Neural-network predictions (not simulated directly).

[ML-HSE06] As₂BaPdPt in I4/mmm, tetragonal: estimated bandgap energy = 0.00 eV
[ML-PBEsol] PdTa₃ in C2/m, monoclinic, (201̄) surface plane: E_surf = 2.58 J m-2
[ML-r²SCAN] MoNi₃Pt in P1̄, triclinic: direction-averaged coefficient of linear thermal expansion (CLTE) at room temperature = 9.6 ppm/°C
[ML-r2SCAN with hybrid band edges] a-Y₀.₉Er₀.₁O₁.₅ on top of GaN (remark: a learned potential made the glass; this method failed a lab check; 4f levels left out): conduction-band offset ΔEc (Y₀.₉Er₀.₁O₁.₅ relative to GaN) = 1.32 eV
[ML-r²SCAN] Al₂As₈Ge₃Os₂Ru₃ in P4̄n2, tetragonal: incompressibility = 154 GPa
[ML-HSE06] O₄Rb₅Sc in Pmmn, orthorhombic (remark: without LO-TO splitting): ω_max(Γ) = 602 1/cm
[an ML model of a dielectric-dependent hybrid + SOC] PbHf0.5Ti0.5O3/CaSnO3 on Ca0.5Pb0.5Zr0.5Hf0.5O3(001) (remark: this method failed a lab check): conduction band discontinuity ΔEc (positive if higher in CaSnO₃) = -0.21 eV
[ML-r2SCAN with HSE06 band edges] BaGe on AlGaSb₂(110) (remark: this method failed a lab check): electron Schottky barrier = 0.36 eV
[ML-r²SCAN] Cu₃Se₁₀Sr₃Tl₆V in C2/m, monoclinic, calculated at 300 K: phonon thermal conductivity of the isotopically pure crystal = 0.35 W/mK
[ML-r²SCAN] Ag₃AlGa₃GeLa₂ in P31m, trigonal: estimated bandgap energy = 0.00 eV
[ML-r²SCAN] CrNd₂O₆ in P4₂/mnm, tetragonal, (100) surface plane: E_surf = 0.68 J m-2
[ML-r2SCAN+rVV10] CaYCuTe2Se in P-1, temperature: 300: average LTC at room temperature excluding isotope scattering, from r2SCAN Boltzmann transport calculations = 1.69 W/mK
[ML-r²SCAN] CrHfLiS₄ in Imma, orthorhombic: mh* = 1.33 m_0
[ML-HSE06 + SOC] Hg₀.₁₂₅Mg₀.₈₇₅S₀.₅Se₀.₅–AlₓGa₁₋ₓAs (x = 0.3125) heterointerface on GaAs(001) (remark: this method failed a lab check): conduction band discontinuity ΔEc (positive if higher in Al₀.₃₁₂₅Ga₀.₆₈₇₅As) = 0.30 eV
[ML-r2SCAN with HSE06's shift] Si₀.₈₃Zr₀.₁₇O₁.₇₆₉N₀.₁₅₄ glass (remark: a learned potential made the glass; this method failed a lab check): estimated Tauc band gap = 5.22 eV
[ML-r2SCAN+U+rVV10] NaLa2AgO8 in C2, (30-1) surface: E_vac − E_VBM = 5.48 eV
[ML-r²SCAN] KMgNaO₂ in C2/c, monoclinic: electron effective mass m* = 0.42 m_0
[ML-r2SCAN+rVV10] cubic CuI(110) grown on TaN(101̄0) (P6̄m2) (remark: this method failed a lab check): work of separation W_sep = 0.44 J m-2
[ML-r²SCAN] GeLa₂S in I4₁/amd, tetragonal: modulus of elasticity in shear = 39.4 GPa
[ML-r2SCAN+U] MgO₆Ta₂ in P4₂/mnm, tetragonal: estimated bandgap energy = 3.52 eV
[ML-r2SCAN+rVV10] hexagonal TaSi₂(101̄0) grown on monoclinic MgWO₄(010) (remark: this method failed a lab check): work of separation W_sep = 1.38 J m-2
[ML-r2SCAN+rVV10 with HSE06 band edges] hexagonal Ti₅Si₃(101̄0)/orthorhombic AlGaN₂(100) [wurtzite (11-20)] (remark: this method failed a lab check): electron Schottky barrier = 1.62 eV
[ML-HSE06] Cd₆K₂NaO₈Rb in P1, triclinic: estimated bandgap energy = 1.88 eV
[ML-r2SCAN+rVV10 with HSE06 band edges] cubic V₃Sn(100)/trigonal Si₃N₄(101̄0) (remark: this method failed a lab check): electron Schottky barrier = 3.58 eV
[ML-HSE06] I₃Rh in C2/m, monoclinic: estimated bandgap energy = 1.79 eV
[ML-r2SCAN with hybrid band edges] a-HfO₁.₂₂N₀.₅₂ on top of monolayer MoS₂ (remark: a learned potential made the glass; this method failed a lab check): conduction-band offset ΔEc (Hf₁O₁.₂₂N₀.₅₂ relative to MoS₂) = 1.90 eV
[ML-r2SCAN+U] AlI3 in Pm-3m (remark: without LO-TO splitting): ω_max(Γ) = 232 1/cm
[ML-r²SCAN] W3Ir on amorphous HfSiO4 (remark: a learned potential made the glass): work of separation W_sep without relaxation = 1.79 J m-2
[an ML model of a learned potential] Si₀.₆₆Sr₀.₃₄O₁.₀₂₉N₀.₄₂ glass: ρ = 3.34 g/cm^3
[ML-r²SCAN] CoDySb₂ in I4/mmm, tetragonal (remark: 4f levels left out): estimated bandgap energy = 0.00 eV
[ML-r²SCAN] Au₂MgSrZn₂ in P3̄m1, trigonal: Drude plasma energy ħΩ_p = 5.90 eV
[ML-r²SCAN] Au₃Ga₂In in P2₁/m, monoclinic: Drude plasma energy ħΩ_p = 6.00 eV